Estimates for ideal, clean interfaces

When the NdHg(110)/CuInS₂(110) interface is calculated with ML-predicted r2SCAN+rVV10 (remark: this method failed a lab check: work of separation), the ideal work of separation is 2 J/m2.
We ran ML-predicted r2SCAN+rVV10 on the Cu(111)/Nb₃Sn(100) interface and found that its ideal work of separation is 3.1 J/m2.